| Formula | Functional | Remark | Electron barrier [eV] |
|---|---|---|---|
| Pt$_2$Ge/H-terminated diamond(110) | ML-r²SCAN with HSE06 band edges | this method failed a lab check | 4.91 |